Surrogate-model predictions

Compound, Symmetry, Case, Theory, Result
4H-SiC, P63mc, "B on Si's site next to interstitial vanadium (V, which isn't a vacancy)", ML-HSE06, complex binding energy for B_Si (q = -1) + vanadiumᵢ (q = +2) -> (B_Si-vanadiumᵢ) (q = +1) (positive = bound) 2.36 eV
Cu2O, Pn-3m, "interstitial Sn atoms in the +2 charge state, cuprite", ML-r2SCAN, rate-limiting migration barrier 0.77 eV